Estimates for ideal, clean interfaces

Crystal	Theory	Remark	Work of separation [J m⁻²]
Pm-3m Cu3Au(100) on P4/nmm TaMoN(001)	ML-predicted r²SCAN+rVV10	-	2.1
scheelite-type SrZnF4(001)/cubic AlP(100) interface	ML-predicted r²SCAN+rVV10	-	1.8
film of Ce(111) on B-ended MoB2(0001)	ML-predicted r²SCAN+rVV10	this method has passed no lab check, and failed one on pairs that react	4.2
P-4m2 AlInP2(100) [zincblende (110)] on P21/c LaVO4(010)	ML-predicted r²SCAN+rVV10	-	0.7
Pnma YF3(010) on P-3m1 Tm2O2S(01-11)	ML-predicted r²SCAN+rVV10	-	0.7
α-Ga(100)/rhombohedral Al4C3(0001) interface	ML-predicted r²SCAN+rVV10	this method failed a lab check: work of separation	0.8
Fm-3m TaN(100) on C2/m CuNbO3(110)	ML-predicted r²SCAN+rVV10	this method failed a lab check: work of separation	1.6
monoclinic Pt6Si5(001)/fcc Cu(100) interface	ML-predicted r²SCAN+rVV10	-	3.2
CuZn(110) on In2O3(11−20) (corundum structure)	ML-predicted r²SCAN+rVV10	this method failed a lab check: a work of adhesion's change between two substrates	1.3
orthorhombic Cu2SnTe3(101)/rhombohedral TlBiS2(0001) interface	ML-predicted r²SCAN+rVV10	this method failed a lab check: work of separation	0.3
α-Pa(110)/trigonal ZrS2(0001) interface	ML-predicted r²SCAN+rVV10	this method failed a lab check: work of separation	2.2
hcp Er(0001)/rhombohedral LiTaO3(11-20) interface	ML-predicted r²SCAN+rVV10	this method failed a lab check: work of separation	2.5